Estimated by a model fitted to DFT

## rutile SnO2 (P42/mnm), interstitial Be next to interstitial K
ML-predicted HSE06 results
complex binding energy for (Be(i)-K(i))^{•••} from Be(i)^{••} + K(i)^{•} (> 0 is attractive): -0.54 eV

## BN (F-43m), F on N's site next to Sb on B's site
ML-estimated HSE06 results
complex binding energy for EF at midgap (> 0 is attractive): 1.03 eV

## diamond cubic Si (Fd-3m), (K(i) + Zn(Si)) complex
surrogate HSE06 results
remark: shallow levels aren't counted
acceptor level (0/−) above Ev: 0.33 eV

## rhombohedral perovskite AlLaO3, (Y(La) + C(La)) complex
surrogate HSE06 results
complex binding energy for (C(La)-Y(La))′ from C(La)′ + Y(La)^{×} (> 0 is attractive): 0.24 eV

## 4H-SiC (P6_3mc), (O(Si) + Cl(C)) complex
ML-HSE06 results
complex binding energy for (Cl(C)-O(Si))^{•} from Cl(C)^{•} + O(Si)^{×} (> 0 is attractive): 4.27 eV

## cubic Y2O3 (Ia-3), (Zn(Y) + C(O)) complex
ML-estimated HSE06 results
remark: shallow levels aren't counted
triple acceptor level (2−/3−) above Ev: 4.39 eV

## zincblende ZnTe, (N(Te) + C(Te)) complex
estimated HSE06 results
complex binding energy for (C(Te)-N(Te))′ from C(Te)^{×} + N(Te)′ (> 0 is attractive): 0.18 eV

## ordered Hf0.5Zr0.5O2 (Pc), (Hf(Zr) + As(O)) complex, ordered arrangement of the alloy atoms
estimated HSE06 results
remark: shallow levels aren't counted
transition level (5+/3+) above Ev: 1.76 eV

## bromellite (BeO), (Ga(Be) + Cu(Be)) complex
ML-predicted HSE06 results
remark: shallow levels aren't counted
transition level (2−/4−) above Ev: 9.48 eV

## HfO2 (Pca2_1), (Sr(Hf) + Li(Hf)) complex
ML-predicted HSE06 results
remark: shallow levels aren't counted
acceptor level (0/−) above Ev: 1.13 eV

## cubic diamond (C), (Cu(i) + Sn(C)) complex
ML-HSE06 results
complex binding energy for (Sn(C)-Cu(i))^{×} from Sn(C)^{×} + Cu(i)^{×} (> 0 is attractive): 0.05 eV

## zincblende InP, (P(In) + Ba(In)) complex
ML-estimated HSE06 results
remark: shallow levels aren't counted
acceptor level (0/−) below Ec: 0.05 eV